Estimated by a model fitted to DFT

P63/mmc niobium diselenide (0001) grown on P-3m1 silver subfluoride (10-10) was studied in ML-r2SCAN+rVV10, where its W_sep equals 0.8 J m⁻².
Within ML-r2SCAN+rVV10, P-3m1 Co2AlSi2(0001) on P63/mmc Ru(10-10) is found to have a W_sep of 4.5 J m⁻².
Within ML-r2SCAN+rVV10, Fd-3m magnesium indium sulfide (100) grown on Ibam silicon disulfide (010) is found to have a W_sep of 0.2 J m⁻².
Pm-3m YPd3(100) grown on Pnma nickel monosilicide (111) was studied in ML-r2SCAN+rVV10, where its W_sep equals 3.8 J m⁻².
I4/mmm titanium trialuminide (112) grown on Pm-3m ErMg(110) was studied in ML-r2SCAN+rVV10, where its W_sep equals 2.4 J m⁻².
P-3m1 platinum ditelluride (0001) grown on Cmcm CaAg(001) was studied in ML-r2SCAN+rVV10, where its W_sep equals 1.2 J m⁻².
Within ML-r2SCAN+rVV10, I4/mmm diplatinum silicide (100) grown on I4/mmm titanium trialuminide (001) is found to have a W_sep of 3.7 J m⁻².
Cmc21 tungsten diphosphide (010) grown on P-3m1 CaZn2As2(10-11) was studied in ML-r2SCAN+rVV10 (remark: this method failed a lab check: work of separation), where its W_sep equals 0.7 J m⁻².